Surrogate-model predictions

ML-estimated HSE06 gives zinc in place of one copper atom beside a Ca_Cu substitution in cuprite Cu2O (remark: shallow levels aren't counted) a position of the +2/+1 level above the VBM of 1.1 eV.
surrogate HSE06 predicts that a complex of As replacing an O atom and substitutional Ca on the Ge sublattice in alpha-quartz GeO2 (P3121) (remark: shallow levels aren't counted) has an energy of the -1/-2 transition above the valence band top of 4.63 eV.
estimated HSE06 gives the Sc_B-Sr_B complex in bulk hexagonal BN (remark: shallow levels aren't counted) a transition level above valence band (+2/+1) of 0.15 eV.
ML-predicted HSE06 predicts that the nearest-neighbour pair of the Na interstitial and N occupying one O site in bixbyite In2O3 (remark: shallow levels aren't counted) has a ε(+3/+2) − E_V of 1.13 eV.
surrogate HSE06 gives a complex of C on the O site and Li at a La site in A-type La2O3 (remark: shallow levels aren't counted) a -2/-3 thermodynamic level (from VBM) of 3.72 eV.
ML-estimated HSE06 gives arsenic at an oxygen site paired with a carbon interstitial in zincite (ZnO) (remark: shallow levels aren't counted) a thermodynamic charge transition level (+3/+2) from the valence band of 0.18 eV.
surrogate HSE06 predicts that a nearest-neighbor pair of interstitial Li and Be replacing a Si atom in α-quartz SiO2 (remark: shallow levels aren't counted) has a (+1/0) level measured from the valence band maximum of 0.83 eV.
ML-estimated HSE06 gives Bi on the C site paired with an O atom at an interstitial site in 4H-SiC (remark: shallow levels aren't counted) a thermodynamic charge transition level (+3/+2) from the valence band of 0.14 eV.